# Values estimated by a neural network for possibly hypothetical materials (not calculations)

When Zn0.58Ge0.36Zr0.06O1.42 glass is calculated with ML-r2SCAN+rVV10 (remark: a learned potential made the glass), the formation energy per atom (E_form) is -1.81 eV atom⁻¹.
When a Ga-on-Te antisite defect in GaInTeO6 (space group P-31c) is calculated with ML-HSE (remark: further charges may be stable), the (0/+) charge transition level above the VBM is 0.75 eV.
When Hf0.8Mg0.13La0.07O1.84 glass is calculated with ML-r²SCAN (remark: a learned potential made the glass), the ε(0) is 19.0.
When a neutral vacant Zn site in Zn4Au2Y (space group P42/mnm) (Zn-rich growth conditions) is calculated with ML-r²SCAN, the formation enthalpy is 0.88 eV.
We ran ML-r²SCAN on InTiSr5SbO11 (space group P-3) and found that its elastic shear modulus is 64 GPa.
When Al4Ba3O12 (space group Im-3m) is calculated with ML-r²SCAN, the plasma frequency ω_p is 1.77 eV.
We ran ML-r²SCAN on Ba6Ca3Al6Si2Ge4 (space group I-4m2) and found that its bulk modulus B is 40.7 GPa.
When the (11-20) surface plane of Cs2SeO6Te (space group R3m) is calculated with ML-r²SCAN, the VBM depth below vacuum is 6.19 eV.